Properties predicted by machine learning for materials that may not exist:

Within ML-r²SCAN, cubic Y-Ni-Ru compound Y<sub>2</sub>NiRu in Fm-3m is found to have an estimated band-gap energy of 0.00 eV.
The (010) surface of CdSbAsO6 in Pc (from the bulk band edges) was studied in ML-HSE06, where its IP equals 9.22 eV.
Within ML-r2SCAN+rVV10, BL CdAlTe<sub>4</sub> (remark: this method failed a lab check) is found to have a work of adhesion of 0.301 J/m².
a film of YSn<sub>3</sub> on O-terminated diamond(001) was studied in ML-r2SCAN with HSE06 band edges (remark: this method failed a lab check), where its n-SBH equals 3.99 eV.